At the ML-r²SCAN shifted to the HSE06 gap level, Na₃Ag₃MgF₈ (R-3m, rhombohedral) shows an onset of direct absorption at 1 per μm of 4.9 eV.
According to ML-r²SCAN shifted to the HSE06 gap, MnGe₅TeS₁₁ (Pmm2, orthorhombic) has a refractive index at long wavelengths of 2.8.
According to ML-GGA-PBEsol, Ni6Pd9In (P4/mmm) has a largest atomic moment of 0.8 μB.
At the ML-r2SCAN meta-GGA level, SrPtIrO₆ (P312, trigonal) (evaluated at temperature T = 300 K) shows a heat capacity weighted anharmonic linewidth percent of frequency of 0.9.
At the ML-r2SCAN meta-GGA level, ZnNi6Pd (Cmcm) shows a unscreened plasma energy of free electrons of 5.3 eV.
At the ML-r2SCAN meta-GGA level, CaMnAs (P4/nmm, tetragonal) shows a reflectance (650 nm) of 38 %.
According to ML-r²SCAN+U+rVV10, TmYTe3 (R-3m) has a Young's modulus of 37 GPa.
According to ML-r2SCAN meta-GGA, Pd₈Zn₂Bi (C2/m, monoclinic) has an estimated band gap with spin-orbit coupling of 0.0 eV.
According to ML-r2SCAN meta-GGA, Ta₄₄CrB₉₀ (C2/m, monoclinic) has a unscreened plasma energy of free electrons of 4.4 eV.
At the ML-r²SCAN, of the electrons alone, at long wavelengths level, Ba₂As₂O₇ (Imma, orthorhombic) shows a refractive index of 1.9.
At the ML-r²SCAN+rVV10 level, Ni₂RhV₆ (P-31m, trigonal) shows a Debye temperature of 505 K.
According to ML-r2SCAN meta-GGA, RuCu₂In₅ (I4/mmm, tetragonal) has a states at the Fermi level of 0.35 per eV per atom.
At the ML-r²SCAN+SOC level, Ac₂GeAt₂ (R-3m, rhombohedral) shows a valence spin splitting coefficient α of 0.000 eV Å.
According to ML-r2SCAN meta-GGA, CaIrPdAl₂ (P4/nmm, tetragonal) has a density of 7.2 g/cm³.
At the ML-r2SCAN meta-GGA level, La₆Al₂C(110) surface (Fm-3m, cubic) shows a tensile surface stress averaged over directions of 0.9 N/m.
According to ML-r2SCAN meta-GGA, Cr₂In (I4/mmm, tetragonal) has an absorption of a small sphere in water (700 to 1350 nm) of 3.1 μm²/μm³.
According to ML-r2SCAN meta-GGA, CsTi₂W₇Ga₁₈C₃₆ (P-6m2, hexagonal) has a cohesive energy of 6.1 eV/atom.
At the ML-r2SCAN meta-GGA level, NaCd₂GaS₄ (I-42m, tetragonal) shows a vibrational free energy (50 K) of 34 meV/atom.
At the ML-r2SCAN meta-GGA level, CaAgAl₂ (I4/mmm, tetragonal) shows a resistivity times mean free path along best axis of 15 ×10⁻¹⁶ Ω m².
At the ML-r²SCAN+rVV10 level, PrZnGe2 (P4/nmm) shows a plasmonic quality −ε1/ε2 at 633 nm of 0.0.
At the ML-r2SCAN meta-GGA level, Ta₃Mo₈ (C2/m, monoclinic) shows a Poisson ratio of 0.31.
According to ML-r²SCAN+U, Lu₁₈HfMo₅O₃₆ (P1, triclinic) has a lead of parallel spins over the best other order of -6 meV per magnetic atom.
At the ML-r²SCAN+U and HSE06 level, SrU₂Fe₄Sn₂O₁₈ (Cmmm, orthorhombic) shows a strongest infrared line of 476 cm-1.
According to ML-r2SCAN meta-GGA, Ag₃GaSi₂ (P-3m1, trigonal) has a states at Fermi level of 0.29 per eV per atom.
According to ML-r2SCAN meta-GGA, ordered Hf₀.₅Zr₀.₅Mo₃ (P6₃/mmc, hexagonal) has an absorption of a small sphere in water (400 to 700 nm) of 10 μm²/μm³.
According to ML-r²SCAN+SOC, NaSb3O4Br2 (Amm2) has a conduction spin splitting coefficient α of 0.654 eV Å.
At the ML-r²SCAN+U level, SrMnSnO₄ (Imma, orthorhombic) shows a hole density of states mass of 6 m_e.
At the ML-r²SCAN+rVV10 level, (B₂P₃H₁₂)(BF₄) (P1, triclinic) shows a distance to the next valence band of 0.18 eV.
According to ML-r2SCAN meta-GGA, Sc₅AsS₄ (Immm, orthorhombic) has a universal anisotropy index of 1.0.
At the ML-r2SCAN meta-GGA level, CaIn₂Ag₄Sb₃Pd₁₂ (P-42₁m, tetragonal) shows a mean interband ε2 from 800 to 2500 nm of 39.
At the ML-r²SCAN+rVV10 and r²SCAN level, Cd₃BeTe₄ (P-43m, cubic) shows a hole polaron mass of 0.6 m_e.
At the ML-r2SCAN meta-GGA level, Pd₆Sb₂P (P-62m, hexagonal) shows a lowest plasma frequency of 4.4 eV.